LiBe2AlSe4 [No. 82] / ML-r²SCAN+rVV10 / shear modulus G 34.9 GPa